# Learned estimates of DFT results for real and hypothetical materials

Q: What does ML-r2SCAN+rVV10 give for a-(La2O3)0.274(HfO2)0.356(SiO2)0.274(Al2O3)0.096 (remark: a learned potential made the glass)?
A: The E is 95 GPa.

Task: estimate the ML-r2SCAN+rVV10 result for a-(SiO2)0.62(SrO)0.38 (remark: a learned potential made the glass).
Answer: E 62 GPa

Q: What does ML-r2SCAN+rVV10 give for a-(Nb2O5)0.587(BaO)0.206(PbO)0.175(SiO2)0.032 (remark: a learned potential made the glass)?
A: The E is 56 GPa.

Q: What does ML-r2SCAN+rVV10 give for a-Zr34Si22Te44 (at.%) (remark: a learned potential made the glass)?
A: The E is 43 GPa.

Q: What does ML-r2SCAN+rVV10 give for a-(Al2O3)0.652(Ga2O3)0.087(GeO2)0.139(SiO2)0.122 (remark: a learned potential made the glass)?
A: The E is 144 GPa.

Q: What does ML-r2SCAN+rVV10 give for amorphous As28Ge27S37W8 (remark: a learned potential made the glass)?
A: The E is 33 GPa.

Task: estimate the ML-r2SCAN+rVV10 result for a-Ge4As29Se67 (at.%) (remark: a learned potential made the glass).
Answer: E 14 GPa

Q: What does ML-r2SCAN+rVV10 give for a-(Ta2O5)0.224(La2O3)0.175(TiO2)0.336(SiO2)0.266 (remark: a learned potential made the glass)?
A: The E is 88 GPa.